formula, functional, interface energy [J/m²]
Ni₃Al on GaN (10-10), ML-r²SCAN, 1.80
WRh₃ on GaN (000-1), ML-r²SCAN, 1.54
MgIr2 on 6H-SiC(000-1), ML-r²SCAN, 0.92
ZrB₂ on GaP (001), ML-r²SCAN, 1.36
CuAl2 on SiGe(110), ML-r²SCAN, 1.00
Hf5Sn3 on Ga2AsP(001), ML-r²SCAN, -0.03
ScIr2 on GaAs(110), ML-r²SCAN, 0.39
Zr5Ge3 on c-BN(001), ML-r²SCAN, 3.32
NiB on InAs (110), ML-r²SCAN, 0.95
Gd₃Si₅ on AlAs (110), ML-r²SCAN, 0.10
BaSi on diamond(111), ML-r²SCAN, 3.39
YAg on CdZnTe₂ (110), ML-r²SCAN, -0.96
Ta2Si on CdTe(001), ML-r²SCAN, 1.33
"RhPb2 on Si(001), with segregated Ga", ML-r²SCAN, 0.24
CaSi on 3C-SiC (110), ML-r²SCAN, 1.97
TiAl on Ga₂AsSb (110), ML-r²SCAN, 0.52
ErBi on Si (001), ML-r²SCAN, 0.85
Ca₂In on In₂AsP (110), ML-r²SCAN, -1.15
VB₂ on BeTe (001), ML-r²SCAN, 1.94
Mo₂C on Ge (110), ML-r²SCAN, 1.55
"VZn₃ on Si (111), with segregated Li", ML-r²SCAN, 0.60
WB₂ on InAs (110), ML-r²SCAN, 1.83
Pt₃Sn on ZnTe (110), ML-r²SCAN, 0.74
CoSi on BAs(110), ML-r²SCAN, 2.03
Y on O-terminated diamond (111), ML-r²SCAN, -6.75
ZrNi₃ on Si (110), ML-r²SCAN, 0.11
ZrGa₂ on CdS (0001), ML-r²SCAN, -0.16
Er3Si5 on 6H-SiC(000-1), ML-r²SCAN, 1.38
Lu₃Si₅ on InAs (110), ML-r²SCAN, 0.06
"ZrRh₃ on Si (110), with segregated Ba", ML-r²SCAN, -1.07
Hf₅Ga₃ on diamond (001), ML-r²SCAN, 3.20
Zr on InP (001), ML-r²SCAN, -2.19